Surrogate-model predictions

formula, theory, remark, result
hexagonal beryllium oxide (112̄0) on a rhombohedral Ca₂Pt₃O₈(0001) substrate, ML-estimated r2SCAN+rVV10, -, interface separation energy 0.5 J/m2
Ti-terminated calcium titanate (010) covered by chromium(110), ML-estimated r2SCAN+rVV10, this method failed a lab check: a work of adhesion's change between two substrates, work of interfacial separation per unit area 2.2 J/m2
ruthenium dioxide (101) covered by magnesium(0001), ML-estimated r2SCAN+rVV10, "this method has passed no lab check, and failed one on pairs that react", work of interfacial separation per unit area 3.2 J/m2
Re-terminated rhenium diboride (0001) covered by nickel(111), ML-estimated r2SCAN+rVV10, "this method has passed no lab check, and failed one on pairs that react", work of interfacial separation per unit area 5.2 J/m2